# A fitted model's guesses for possibly hypothetical materials (not calculations)

## tetragonal CuAlAs4 (space group P4_1, no. 76)
ML-r2SCAN results
static dielectric constant: 14.2

## tetragonal Mn3Fe3Co2Ni4 (space group P4/mmm, no. 123)
ML-r2SCAN results
shear modulus: 93 GPa